Rough figures, taken from calculations and perturbed at random

bixbyite In2O3, C atom occupying an O site | approximate HSE06 (remark: the host may rearrange around C_O(+4)) | transition level for +4/+2 relative to the VBM: 2.32 eV